Estimates, from a fitted model

For each compound: ML-estimated volume modulus [GPa]; ML-estimated room-temperature thermal conductivity [W/mK]; ML-estimated indentation hardness [GPa]; ML-estimated volume per atom [Å³]
BBiSSe2: 28, 1.0, 1.56, 23.4
Ti3Si0.65Ge0.35C2: 170, 33, 3.56, 12.07
BrO6PbSr2: 80, 1.1, 4.25, 15.16
Cr2O: 190, 11, 10.2, 10.61
F12MgNb2: 22, 1.7, 2.88, 14.06
Ce0.98Lu0.02O2: 210, 11, 8.8, 13.23
CuLiO4P: 73, 3.8, 6.9, 10.32
Ca2.99Mg0.01Fe1.95Al0.05Si3O12 (No. 230): 160, 7.3, 13.3, 10.94
Y0.992Pr0.008As0.994P0.006O4: 140, 10, 6.2, 13.01
HIr (No. 62): 250, 41, 6.5, 8.62
SiTe4Zr: 27, 1.2, 2.26, 29.7
InAsO4: 90, 11, 6.2, 12.81
Y0.6Ca0.4Al10Fe2: 110, 4.8, 6.5, 16.05
AsS3Sb2: 26, 0.9, 0.93, 24.7
In4Os: 80, 8, 3.05, 23.0
CuO7W2: 80, 3.4, 6.4, 12.42
Mg3N2O18P4: 44, 3.3, 2.99, 12.62
Cd0.61Fe0.39O: 150, 4.4, 4.79, 12.18
Ti0.84Fe2.16O4: 140, 3.4, 7.1, 10.96
Zn2Ga3Sn3RhO14: 170, 3.8, 8.9, 11.45
Mg3Sb1.4925Bi0.4875In0.01Te0.01 (No. 164): 41, 1.2, 0.61, 26.5
CeLu2: 36, 10, 0.74, 31.6
BaNb8: 110, 13, 2.65, 20.4
Cs3MoO8: 27, 0.9, 1.49, 19.08